Estimated by a model fitted to DFT

4H-silicon carbide, In–F complex (In$_{Si}$–F$_{i}$) by surrogate HSE06 => complex binding energy for neutral defects (> 0 is attractive) 2.24 eV